rhombohedral ScHf₃Mn₈ (R3m) | ML-r2SCAN | Poisson ratio 0.119
orthorhombic Zn₃Rh₃Al₂ (Pmmm) | ML-r2SCAN | Poisson ratio 0.313
orthorhombic MgZn₂AgPd₂ (Pmc2₁) | ML-r2SCAN | Poisson ratio 0.371
cubic Sr₄Cu₃TiO₉ (Pm3̄n) | ML-r2SCAN | Poisson ratio 0.266
tetragonal ZrRh₄Zn₂Cu (P4/mmm) | ML-r2SCAN | Poisson ratio 0.330
hexagonal Sc₆MnBi₂ (P6̄2m) | ML-r2SCAN | Poisson ratio 0.236
Al(NH3)(NH2)F2 (Pc) | ML-r2SCAN | Poisson ratio 0.277
triclinic Ba₃Cd₄ReGe₄O₁₇ (P1̄) | ML-r2SCAN | Poisson ratio 0.330